Machine-learning estimates, not calculations

SrAg5 (0001) [P6/mmm]/Al (100) [Fm-3m]
functional: surrogate r2SCAN+rVV10
work of separation: 2.09 J/m²